Bi3Se2S [P4/mmm, #123] by ML-DFT-r2SCAN => bulk modulus 53 GPa